According to ML-r²SCAN + SOC, monoclinic antimony(III) oxyfluoride (P21/c) has an energy separation of the spin-split conduction bands of 0.0 meV.